Task: estimate the ML-r2SCAN result for Au₄Tl₃Al (space group I4/mmm, #139).
Answer: formation energy with spin-orbit coupling -0.05 eV/atom

Task: estimate the ML-r2SCAN result for Sc2GaSiPt2Rh2 (space group I-42m).
Answer: formation energy with spin-orbit coupling -1.00 eV/atom

Q: What does ML-r2SCAN give for CsSb(PO₄)₂ (space group P-3, #147)?
A: The formation energy with spin-orbit coupling is -2.18 eV/atom.

Q: What does ML-r2SCAN give for BaPd4Ga2 (space group P42/mnm)?
A: The formation energy with spin-orbit coupling is -0.61 eV/atom.

Task: estimate the ML-r2SCAN+rVV10 result for InHf₂Te₄ (space group P2/m, #10).
Answer: formation energy with spin-orbit coupling -0.78 eV/atom

Task: estimate the ML-r2SCAN result for ScPtCrAl (space group F-43m, #216).
Answer: formation energy with spin-orbit coupling -0.76 eV/atom

Task: estimate the ML-r2SCAN+rVV10 result for VSbSe₄ (space group C2/m, #12).
Answer: formation energy with spin-orbit coupling -0.54 eV/atom

Task: estimate the ML-r2SCAN result for CeBr3 (space group R-3).
Answer: formation energy with spin-orbit coupling -2.14 eV/atom

Task: estimate the ML-r2SCAN result for Pb₂LuBi₃O₈ (space group Pn-3m, #224).
Answer: formation energy with spin-orbit coupling -1.57 eV/atom

Q: What does ML-r2SCAN give for Zr(CO₃)₂ (space group C2/c, #15)?
A: The formation energy with spin-orbit coupling is -2.18 eV/atom.

Task: estimate the ML-r2SCAN result for BaMg₃Ga₂Te₄Au₆ (space group P4/nmm, #129).
Answer: formation energy with spin-orbit coupling -0.61 eV/atom

Task: estimate the ML-r2SCAN+rVV10 result for MgHg₃S₄ (space group C2, #5).
Answer: formation energy with spin-orbit coupling -0.55 eV/atom

Q: What does ML-r2SCAN give for Sr₃Nb₂Ag₆O₁₃ (space group Pmm2, #25)?
A: The formation energy with spin-orbit coupling is -1.76 eV/atom.

Task: estimate the ML-r2SCAN+U result for LaNbTeSe₆ (space group C2, #5).
Answer: formation energy with spin-orbit coupling -0.94 eV/atom

Task: estimate the ML-r2SCAN result for Sr₂Mn₃GaSb₄ (space group P-4m2, #115).
Answer: formation energy with spin-orbit coupling -0.59 eV/atom

Q: What does ML-r2SCAN give for Na₂CaSr₂Sn₂ (space group R-3m, #166)?
A: The formation energy with spin-orbit coupling is -0.56 eV/atom.

Q: What does ML-r2SCAN give for Ca₂AlSbO₆ (space group I4/m, #87)?
A: The formation energy with spin-orbit coupling is -2.79 eV/atom.

Q: What does ML-r2SCAN+rVV10 give for CsCaBi (space group P4/nmm, #129)?
A: The formation energy with spin-orbit coupling is -0.92 eV/atom.

Task: estimate the ML-r2SCAN result for Hf₂Zr₃Ta₄Nb₂Cr (space group P6₃/m, #176).
Answer: formation energy with spin-orbit coupling 0.05 eV/atom

Q: What does ML-r2SCAN give for Y3Cr12Si4P3C6 (space group Pmmn)?
A: The formation energy with spin-orbit coupling is -0.41 eV/atom.

Q: What does ML-r2SCAN give for Pd₂Pt₆AgAs (space group C2/m, #12)?
A: The formation energy with spin-orbit coupling is -0.07 eV/atom.

Q: What does ML-r2SCAN give for SrV4S7 (space group P21/c)?
A: The formation energy with spin-orbit coupling is -1.40 eV/atom.

Task: estimate the ML-r2SCAN result for Ag₆In (space group R-3m, #166).
Answer: formation energy with spin-orbit coupling -0.01 eV/atom

Task: estimate the ML-r2SCAN+rVV10 result for Y₂AgSb₂ (space group P4/mbm, #127).
Answer: formation energy with spin-orbit coupling -0.92 eV/atom